A fitted model's guesses (not calculations)

Calculations on cubic Ga4S4Sn (Pa-3) (at 300 K) with ML-r²SCAN yield a heat capacity weighted anharmonic linewidth percent of frequency of 1.0.